Compound & Symmetry & System & Theory & Remark & Result \\
\hline
Sr$_3$Ti$_2$O$_7$ (001)/AlN (0001)A heterostructure & - & - & ML-r2SCAN+rVV10 with HSE06 band edges & - & valence-band offset (Sr$_3$Ti$_2$O$_7$ minus AlN) -1.13 eV \\
Hg0.4375Cd0.25Mg0.3125Te/Hg0.4375Cd0.5625Te on CdTe(001) & - & - & ML-HSE06+SOC & this method failed a lab check & valence-band offset (Hg$_{0.4375}$Cd$_{0.25}$Mg$_{0.3125}$Te minus Hg$_{0.4375}$Cd$_{0.5625}$Te) -0.18 eV \\
Al12 Ba1 Cu6 Sr3 & No. 174 & - & ML-r2SCAN meta-GGA & - & r2SCAN plasma frequency 3.50 eV \\
Al3 In1 N4 & No. 215 & iron at the indium position (Fe$_\text{In}$) & ML-HSE06 hybrid DFT & further charges may be stable & acceptor level (0/-) above E$_v$ 3.00 eV \\